# A fitted model's guesses for real and hypothetical materials (not first-principles results)

spinel HgCr2Se4 by ML-r2SCAN => longitudinal sound speed 4.09 km/s
U2Pt2In (space group P4/mbm) by ML-r2SCAN => longitudinal sound speed 3.35 km/s
C8H6ICl3O (space group P-1) by ML-r2SCAN+rVV10 => longitudinal sound speed 2.81 km/s
Ti3Au2Ga (space group P4/mmm) by ML-r2SCAN => longitudinal sound speed 4.75 km/s
Mo2O4(PO4) (space group P212121) by ML-r2SCAN+U => longitudinal sound speed 6.15 km/s
MnTa4O12 (space group P1) by ML-r2SCAN+U => longitudinal sound speed 5.39 km/s
NaTlO2 (space group C2/m) by ML-r2SCAN+U => longitudinal sound speed 4.16 km/s
SrPdZnSi2 (space group I-4m2) by ML-r2SCAN => longitudinal sound speed 5.36 km/s
K2Li3GaSi7As8 (space group Cmc2_1) by ML-r2SCAN+rVV10 => longitudinal sound speed 4.37 km/s
Rb2CoF6 (space group R3c) by ML-r2SCAN+U => longitudinal sound speed 3.28 km/s
Na2Cu3H2W3O14 (space group P-1) by ML-r2SCAN => longitudinal sound speed 4.17 km/s
CaSc3Al7 (space group R-3c) by ML-r2SCAN => longitudinal sound speed 7.40 km/s
SrYRh2 (space group P4/mmm) by ML-r2SCAN => longitudinal sound speed 4.10 km/s
Ba2AlTlP4Ir2 (space group P-42m) by ML-r2SCAN => longitudinal sound speed 4.09 km/s
AgCaPO4 (space group Cmcm) by ML-r2SCAN => longitudinal sound speed 5.84 km/s
SrAu2MgIn (space group I-4m2) by ML-r2SCAN => longitudinal sound speed 3.19 km/s
SiMnRhLi (space group P4/mmm) by ML-r2SCAN => longitudinal sound speed 6.12 km/s
Sc3Ni2Zr (space group P4/mmm) by ML-r2SCAN => longitudinal sound speed 5.39 km/s
Ba2AuAlN (space group P2_1/m) by ML-r2SCAN+rVV10 => longitudinal sound speed 2.97 km/s
ScNiSn (space group P-62m) by ML-r2SCAN => longitudinal sound speed 5.33 km/s
YAu2Cu (space group P4/mmm) by ML-r2SCAN => longitudinal sound speed 3.39 km/s
LaYMg2As4Rh4 (space group P4_2/mnm) by ML-r2SCAN => longitudinal sound speed 5.03 km/s
Ta2AsS10 (space group P2_12_12) by ML-r2SCAN+rVV10 => longitudinal sound speed 2.85 km/s
Zr2AuMg2 (space group C2/m) by ML-r2SCAN => longitudinal sound speed 4.32 km/s
Al2Fe2P3O14 (space group Pm) by ML-r2SCAN+U => longitudinal sound speed 6.29 km/s
La4C2TeSe (space group P-6m2) by ML-r2SCAN => longitudinal sound speed 4.44 km/s
K2BiO3 (space group P-1) by ML-r2SCAN => longitudinal sound speed 3.58 km/s
Au2Mg4Sn3Sb (space group P-4m2) by ML-r2SCAN => longitudinal sound speed 3.47 km/s
Sn3GeS8 (space group P-4) by ML-r2SCAN => longitudinal sound speed 3.23 km/s
LaAs3 (space group C2/m) by ML-r2SCAN+rVV10 => longitudinal sound speed 4.23 km/s
RuZnCa2 (space group P4/mmm) by ML-r2SCAN => longitudinal sound speed 4.49 km/s
Sr2PdSn6 (space group Ama2) by ML-r2SCAN => longitudinal sound speed 3.51 km/s